ML estimates for materials that may not exist:

* Y2AuPd in P21/m, no. 11: ML-r2SCAN meta-GGA K_0 91 GPa
* CsScP2Se4O3 in P-3m1, no. 164: ML-r2SCAN+rVV10 predicted energy band gap 2.25 eV
* K2Cu2TiS4 in P42/mcm: ML-r2SCAN meta-GGA K_0 37.2 GPa
* HfZr5P6 (210) surface in Pbam, no. 55: ML-r2SCAN+rVV10 workfunction 3.82 eV
* amorphous B0.41La0.4P0.19O1.69: ML-r2SCAN+rVV10 (remark: a learned potential made the glass) ΔE_form -3.12 eV atom⁻¹
* In0.5625Al0.4375As/MgS0.5Se0.5 on GaSb(110): ML-HSE06 with spin–orbit coupling (remark: this method failed a lab check) electron barrier from In0.5625Al0.4375As into MgS0.5Se0.5 0.67 eV
* Cs3KTh2F12 in P3121, no. 152: ML-r2SCAN meta-GGA E_form -3.83 eV atom⁻¹
* amorphous Al0.52Si0.21Nb0.16Ti0.11O1.82: ML-r2SCAN+rVV10 (remark: a learned potential made the glass) dens. 3.34 g/cm^3
* monolayer SnS2 on Pt3Sn(111): ML-r2SCAN+rVV10 W_ad (unrelaxed) 1.25 J m-2
* amorphous B0.57Ge0.23P0.2O1.81: ML-r2SCAN+rVV10 (remark: a learned potential made the glass) dens. 2.55 g/cm^3
* PdSiS3 in Pmma, no. 51: ML-r2SCAN meta-GGA electronic contribution to the dielectric constant from r2SCAN 6.28
* single-layer GaS on a ZrTe2 electrode: ML-r2SCAN+rVV10 with HSE06 band edges (remark: this method failed a lab check) electron injection barrier 1.41 eV
* 4H-SiC(0001)/MoP interface: ML-r2SCAN with HSE06 band edges (remark: this method failed a lab check) electron injection barrier 0.89 eV
* amorphous Si0.59Ta0.41: ML-r2SCAN meta-GGA (remark: a learned potential made the glass) ΔE_form -0.14 eV atom⁻¹
* C8H7O9Tb in P-1: ML-r2SCAN+rVV10 average electron effective mass 4.9 mₑ
* zirconium in P63/mmc, no. 194, aluminum dissolved at low concentration: ML-r2SCAN meta-GGA enthalpy of solution from the pure element -0.83 eV
* Hf2TiP in Cmmm, (100) surface: ML-r2SCAN meta-GGA E_surf 2.06 J m-2
* W(110)/SrO-terminated SrTiO3(001) interface: ML-r2SCAN+rVV10 with HSE06 band edges electron injection barrier 0.05 eV
* Pnma Ca3SiO(001) on P-4m2 AlGaAs2(100) [zincblende (110)]: ML-r2SCAN+rVV10 (remark: this method failed a lab check) W_sep 1.33 J m-2
* MgMnIr4Ga2 in P4/mmm, no. 123: ML-r2SCAN meta-GGA G 111 GPa
* RbTlCrGeBr6 in I4/m, no. 87: ML-HSE06 hybrid DFT predicted energy band gap 1.52 eV
* Cd2MgSe3 (010) surface in Imm2, no. 44, from the bulk band edges: ML-r2SCAN+rVV10 ionization potential (IP) 6.32 eV
* MnGe2 in Cmcm, no. 63: ML-r2SCAN meta-GGA average linear thermal expansion coefficient at 300 K 18.4 ppm/°C
* Ni3Sn4 on Cd2SeTe(001): ML-r2SCAN with HSE06 band edges (remark: this method failed a lab check) electron injection barrier 0.09 eV
* La3In4CuPd2 in R32, no. 155: ML-r2SCAN meta-GGA ρ(300 K) 72 μΩ cm
* Rh(111) deposited on Ru7B3(10-10): ML-r2SCAN+rVV10 (remark: this method failed a lab check) W_sep 4.96 J m-2
* BaYb6Si7O24 in P21/m, no. 11, Si_Ba + Ba_Si antisite pair, charge: 0: ML-r2SCAN meta-GGA formation energy of a close antisite pair 6.79 eV
* Sc2HfVOs4 in P4/mmm: ML-r2SCAN meta-GGA ρ(300 K) 5.3 μΩ cm
* amorphous Mg0.75Mo0.15Co0.1: ML-r2SCAN meta-GGA (remark: a learned potential made the glass; the modulus is about 15% above a fully relaxed glass's) Young modulus 55 GPa
* Er4SiSe3 in I4/mmm: ML-HSE06 hybrid DFT (remark: 4f levels left out) predicted energy band gap 0.00 eV
* Ba2Be2ZrO6 in C2/m, no. 12: ML-r2SCAN meta-GGA average electron effective mass 0.96 mₑ
* SrIn6Ga2 in P4/mmm, (001) surface: ML-r2SCAN meta-GGA workfunction 3.44 eV